compound, symmetry, method, remark, top zone-centre optical mode [1/cm]
pyrite-type CoPS, -, ML-DFT (r2SCAN), without LO-TO splitting, 477
monoclinic AgBi2S3Cl, P2_1/m, ML-PBE0, without LO-TO splitting, 292
tetragonal Bi2Te3O12, P4/mmm, ML-DFT (r2SCAN), without LO-TO splitting, 834
orthorhombic PtSO4, Ibam, ML-r²SCAN+rVV10, without LO-TO splitting, 1170
hexagonal Hf3Zr2Ge3, P6_3/mcm, ML-DFT (r2SCAN), without LO-TO splitting, 274
C10H22Cl6Ga2Se2, P-1, ML-r²SCAN+rVV10, without LO-TO splitting, 3017
monoclinic RaZr2O5, C2/m, ML-r²SCAN+U, without LO-TO splitting, 791
Ag2In2SeS3, C2, ML-r²SCAN+rVV10, without LO-TO splitting, 323
orthorhombic Sr3FeF10, Cmcm, ML-DFT (r2SCAN), without LO-TO splitting, 612
trigonal ZrGeTe3, P-31m, ML-r²SCAN+rVV10, without LO-TO splitting, 235
orthorhombic TiMnSb, Pnma, ML-DFT (r2SCAN), without LO-TO splitting, 264
monoclinic TlIn5S7, P2_1/m, ML-DFT (r2SCAN), without LO-TO splitting, 324